Estimated by a model fitted to DFT

4H-silicon carbide, carbon-nickel pair (C_Si–Ni_i) | ML-estimated HSE06 | binding energy (positive if they attract) (C_Si(0) + Ni_i(+1) → C_Si–Ni_i(+1)): 1.16 eV
cubic diamond (carbon), arsenic-lithium pair (As_C–Li_C) | ML-HSE06 (remark: shallow levels aren't counted) | transition level below conduction band (0/-1): 2.26 eV
A-type lanthanum oxide, barium-hydrogen pair (Ba_La–H_i) | estimated HSE06 | binding energy (positive if they attract) (Ba_La(0) + H_i(+1) → Ba_La–H_i(+1)): 0.28 eV
zirconium silicate (ZrSiO4) (I4_1/amd, no. 141), silver-nickel pair (Ag_Zr–Ni_i) | ML-HSE06 | binding energy (positive if they attract) (Ag_Zr(-3) + Ni_i(0) → Ag_Zr–Ni_i(-3)): 0.83 eV
zinc-blende cadmium telluride, chlorine-niobium pair (Cl_Te–Nb_Cd) | ML-estimated HSE06 | binding energy (positive if they attract) (between neutral defects): 0.28 eV
zinc-blende GaAs (F-43m), I on As's site next to W on Ga's site | estimated HSE06 | binding energy (positive if they attract) (Fermi level at the conduction band's bottom): 1.11 eV
α-quartz silica, barium-germanium pair (Ba_Si–Ge_Si) | ML-predicted HSE06 | binding energy (positive if they attract) (Fermi level at the valence band's top): 0.38 eV
wurtzite gallium nitride, vacancy-nitrogen pair (V_Ga–N_i) | ML-HSE06 | binding energy (positive if they attract) (v_Ga(-2) + N_i(0) → v_Ga–N_i(-2)): 3.19 eV
monoclinic hafnium oxide (P2_1/c, no. 14), arsenic-silicon pair (As_O–Si_Hf) | ML-predicted HSE06 (remark: shallow levels aren't counted) | transition level below conduction band (+5/+3): 3.98 eV
wurtzite AlN (P63mc), Sr on Al's site next to interstitial Ni | ML-HSE06 (remark: shallow levels aren't counted) | transition level above valence band (0/-1): 3.27 eV
ordered Hf0.5Zr0.5O2 (Pc, no. 7), titanium-yttrium pair (Ti_Zr–Y_Hf), an ordered alloy | ML-predicted HSE06 (remark: shallow levels aren't counted) | transition level above valence band (0/-1): 0.72 eV
monoclinic zirconia, hydrogen-manganese pair (H_i–Mn_i) | ML-estimated HSE06 (remark: shallow levels aren't counted) | transition level above valence band (+1/0): 3.71 eV
anatase TiO2 (I41/amd), K on Ti's site next to Sc on Ti's site | surrogate HSE06 | binding energy (positive if they attract) (K_Ti(0) + Sc_Ti(-1) → K_Ti–Sc_Ti(-1)): 0.24 eV
2H-WS2 (P63/mmc), K on W's site next to interstitial Cu | estimated HSE06 (remark: shallow levels aren't counted) | transition level above valence band (-1/-2): 0.65 eV
molybdenite (molybdenum disulfide) (P6_3/mmc, no. 194), tantalum-beryllium pair (Ta_Mo–Be_i) | ML-estimated HSE06 (remark: shallow levels aren't counted) | transition level above valence band (+1/0): 1.39 eV
zinc-blende Si0.5Ge0.5, gallium-palladium pair (Ga_Si–Pd_Si), an ordered alloy | surrogate HSE06 | binding energy (positive if they attract) (Ga_Si(-1) + Pd_Si(-1) → Ga_Si–Pd_Si(-2)): -0.21 eV
zinc-blende gallium phosphide (F-43m, no. 216), arsenic interstitial migration, 3+ charge state | ML-estimated r²SCAN | migration barrier: 1.54 eV
zinc-blende ZnS (F-43m, no. 216), vacancy-assisted diffusion of substitutional fluorine on sulfur sites, 1+ charge state | ML-r²SCAN | migration barrier: 2.46 eV
bixbyite indium oxide, sulfur-tantalum pair (S_O–Ta_In) | ML-predicted HSE06 (remark: shallow levels aren't counted) | transition level above valence band (+8/+4): 0.35 eV
C-type scandium oxide, selenium-titanium pair (Se_O–Ti_Sc) | surrogate HSE06 (remark: shallow levels aren't counted) | transition level below conduction band (+1/0): 1.7 eV
rock-salt magnesium oxide, beryllium-gallium pair (Be_Mg–Ga_Mg) | ML-predicted HSE06 | binding energy (positive if they attract) (Be_Mg(0) + Ga_Mg(+1) → Be_Mg–Ga_Mg(+1)): 0.21 eV
InGaZnO4 (P2/m), B on Ga's site next to B on Zn's site, an ordered alloy | ML-estimated HSE06 | binding energy (positive if they attract) (between neutral defects): 0.19 eV
bulk 2H-tungsten diselenide (P6_3/mmc, no. 194), germanium interstitial migration, neutral charge state | ML-r²SCAN | migration barrier: 1.03 eV
sinoite (disilicon dinitride oxide), boron-potassium pair (B_Si–K_i) | ML-predicted HSE06 | binding energy (positive if they attract) (between neutral defects): 6.08 eV
sapphire (alumina), antimony-copper pair (Sb_Al–Cu_i) | ML-estimated HSE06 (remark: shallow levels aren't counted) | transition level below conduction band (-1/-3): 0.36 eV
fluorite-type nickel disilicide (Fm-3m, no. 225), vacancy-assisted diffusion of substitutional cobalt on silicon sites | ML-estimated r²SCAN | migration barrier: 1.9 eV
hexagonal boron nitride, silver-carbon pair (Ag_B–C_B) | estimated HSE06 | binding energy (positive if they attract) (between neutral defects): 3.85 eV
ceria (CeO2), zinc-vacancy pair (Zn_Ce–V_Ce) | estimated HSE06 | binding energy (positive if they attract) (Zn_Ce(-2) + v_Ce(+1) → Zn_Ce–v_Ce(-1)): 1.1 eV
monoclinic gallium oxide, carbon-molybdenum pair (C_O–Mo_Ga) | ML-HSE06 | binding energy (positive if they attract) (Fermi level at the host's own trapped hole's level): -3.16 eV
wurtzite ZnO (P63mc), C on O's site next to a vacancy of Zn | ML-predicted HSE06 | binding energy (positive if they attract) (C_O(0) + v_Zn(-2) → C_O–v_Zn(-2)): 0.4 eV
c-boron arsenide, scandium-chlorine pair (Sc_B–Cl_i) | ML-estimated HSE06 (remark: shallow levels aren't counted) | transition level above valence band (+1/0): 0.95 eV
diamond cubic silicon (Fd-3m, no. 227), yttrium-iron pair (Y_Si–Fe_i) | ML-predicted HSE06 | binding energy (positive if they attract) (Y_Si(-1) + Fe_i(+1) → Y_Si–Fe_i(0)): 0.85 eV